Learned estimates of DFT results (not first-principles results):

ScV3Zn2 (space group Cmmm)
functional: ML-DFT (r2SCAN)
speed of sound (transverse waves): 2.91 km/s